Approximate values from a learned model for possibly hypothetical materials

Ca4MgSr5Te10 (#160), v_Te^{0} center, Te-rich
functional: ML-r2SCAN
defect formation energy: 4.21 eV

Cd8O27Ru8 (#115), v_O^{0} center, O-rich
functional: ML-r2SCAN+U
defect formation energy: 1.17 eV

Cu2GdSi2 (#139), v_Gd^{0} center, Gd-rich
functional: ML-r2SCAN
defect formation energy: 4.62 eV

AuCaIn3 (#107), v_Ca^{0} center, Ca-rich
functional: ML-r2SCAN
defect formation energy: 2.64 eV

Er3Rh2Sn3 (#189), v_Sn^{0} center, Sn-rich
functional: ML-r2SCAN
defect formation energy: 1.91 eV

ZnCu10SiSb3Te13Pd (I-4), neutral Pd vacancy, Pd-rich
functional: ML-r2SCAN+rVV10
defect formation energy: 0.87 eV

WP2 (P6/mmm), neutral P vacancy, P-rich
functional: ML-r2SCAN
defect formation energy: 0.84 eV

Mn3N2Ta (#194), v_N^{0} center, N-rich
functional: ML-r2SCAN
defect formation energy: 1.80 eV

La5Al9 (R-3m), neutral La vacancy, La-rich
functional: ML-r2SCAN
defect formation energy: 2.25 eV

CuGdO2 (#166), v_Cu^{0} center, Cu-rich
functional: ML-r2SCAN
defect formation energy: 1.77 eV

GaGe3N5 (#62), v_Ga^{0} center, Ga-rich
functional: ML-r2SCAN
defect formation energy: 6.29 eV

hafnium(IV) carbide (#225), v_C^{0} center, C-rich
functional: ML-r2SCAN
defect formation energy: 1.56 eV

Gd2S7Si2 (#62), v_Si^{0} center, Si-rich
functional: ML-r2SCAN
defect formation energy: 3.75 eV

Ge5NaP2Sr5 (#59), v_P^{0} center, P-rich
functional: ML-r2SCAN
defect formation energy: 2.33 eV

SrGe4O9 (P-6c2), neutral O vacancy, O-rich
functional: ML-r2SCAN
defect formation energy: 3.44 eV

ErOCl (R-3m), neutral Cl vacancy, Cl-rich
functional: ML-r2SCAN
defect formation energy: 5.41 eV